Provenance: each value below was estimated by a machine-learned model emulating the named method, and none was calculated or measured. Some random noise has been added.

The value we adopt for the surrogate HSE06 trap binding energy (last interstitial only, all species neutral, positive if trapped) of the defect in Si (Fd-3m) made by adding an interstitial vanadium atom to a cluster of four Ge substituted next to a vacancy is 3.2 eV.
Surrogate HSE06 puts the complex binding energy (sum of the two neutral formation energies minus that of the neutral pair) for substitutional P on the Si site and a single Ba atom replacing Ge side by side in SiGe (F-43m) at about 2.7 eV.
Surrogate HSE06 puts the interstitial detachment energy (cost of moving the added interstitial far from the cluster, all species neutral) for a complex of one vacancy and three Te on adjoining lattice sites in silicon after capturing interstitial Ta at about 1.5 eV.
The surrogate HSE06 number for the defect-pair binding energy (all species neutral, positive for attraction) of substitutional Br on the Si site paired with the In-on-Si substitution at nearest-neighbour distance in Si is about 2.5 eV.
At the surrogate HSE06 level, the pair binding energy (energy of the isolated neutral defects minus that of the neutral pair) for a single Y atom replacing Si next to vanadium at an interstitial site in SiGe, ordered as zinc blende (the real alloy is random) is 2.1 eV.
For a single N interstitial paired with an extra Pt atom between lattice sites at nearest-neighbour distance in Si, the surrogate HSE06 pair binding strength (energy by which the neutral pair lies below its separate neutral constituents) is 2.22 eV.
According to surrogate HSE06, the interstitial detachment energy (cost of moving the added interstitial far from the cluster, all species neutral) for the dopant-decorated vacancy In4V in silicon with interstitial Ni attached equals 1.3 eV.
The predicted defect-pair binding energy for the 1NN complex of a single In atom replacing Si with Nb at an interstitial site in SiGe (remark: all defects neutral), using surrogate HSE06, is 1.36 eV.
For reference, the surrogate HSE06 attachment energy (one extra neutral interstitial joining a neutral cluster, positive if bound) for a single B interstitial trapped by the Bi2V cluster in Si (Fd-3m) is 5.2 eV.
For the dopant-decorated vacancy As2V in Ge (Fd-3m) with an interstitial Ti atom attached, the interstitial detachment energy (cost of moving the added interstitial far from the cluster, all species neutral) at the surrogate HSE06 level of theory is 2.9 eV.
The surrogate HSE06 stepwise interstitial binding energy for the F interstitial bound to a cluster of three As substituted next to a vacancy in Si (remark: all defects neutral) is 2.8 eV.
Surrogate HSE06 predicts the interstitial-to-cluster binding energy for a dopant-vacancy complex of composition N4V in Si (Fd-3m) after capturing a single Cu interstitial (remark: all defects neutral) to be 0.5 eV.
[surrogate HSE06] The pairing energy (isolated neutral defects minus neutral pair, positive if bound) for Ag at an interstitial site adjacent to one Mg atom in place of a host Si atom in SiGe, ordered as zinc blende (the real alloy is random) is 1.8 eV.
For the pair binding energy (neutral charge states, negative if unbound) for the 1NN complex of one Zr atom in place of a host Si atom with an interstitial vanadium atom in silicon, the surrogate HSE06 value is 1.69 eV.
In this work, the complex binding energy (sum of the two neutral formation energies minus that of the neutral pair) for P substituting for Si immediately neighbouring a single P atom replacing Si in SiGe (F-43m) at the surrogate HSE06 level is 1.09 eV.
This section concerns a pair of adjacent defects in silicon comprising a substitutional Mn atom and interstitial F, whose pair binding strength (energy by which the neutral pair lies below its separate neutral constituents) in surrogate HSE06 is about 1.5 eV.
